Estimates from a network trained on simulations (not calculations).

Calculations on Zr8Sc4TaZn2Au6 (space group No. 115) with ML-r²SCAN yield a R(550 nm) of 56.3 %.
Calculations on Y2Rh6SiB (space group No. 225) with ML-r²SCAN yield a R(550 nm) of 56.3 %.
With ML-r²SCAN, we obtain for TiRh2Ni (space group P4/mmm) a R(550 nm) of 66.1 %.
With ML-r²SCAN, we obtain for Ta6CoSb (space group No. 200) a R(550 nm) of 61.2 %.
Calculations on InTi5N6 (space group No. 2) with ML-r²SCAN yield a R(550 nm) of 40.2 %.
Calculations on Lu6Ir7Ga16 (space group Fm-3m) with ML-r²SCAN yield a R(550 nm) of 47.3 %.
With ML-r²SCAN, we obtain for Sc4PdGa2Al (space group No. 166) a R(550 nm) of 50.4 %.
With ML-r²SCAN, we obtain for Ti2Cu2Zn (space group No. 127) a R(550 nm) of 57.8 %.
Calculations on BaBiB (space group C2/m) with ML-r2SCAN+rVV10 yield a R(550 nm) of 38.3 %.
Calculations on Mg2Ag3Ga (space group No. 65) with ML-r²SCAN yield a R(550 nm) of 72.5 %.
With ML-r²SCAN, we obtain for Ca2Zn3PbGa4 (space group No. 115) a R(550 nm) of 59.3 %.
Calculations on PdBi (space group No. 12) with ML-r2SCAN+rVV10 yield a R(550 nm) of 62.6 %.
With ML-r²SCAN, we obtain for LaNiCN (space group No. 129) a R(550 nm) of 30.1 %.
With ML-r²SCAN, we obtain for Sr8Ag (space group I4/mmm) a R(550 nm) of 68.3 %.
Calculations on VNi3Al2 (space group P4/mmm) with ML-r²SCAN yield a R(550 nm) of 47.2 %.
Calculations on Cu6InP3 (space group No. 160) with ML-r2SCAN+rVV10 yield a R(550 nm) of 49.4 %.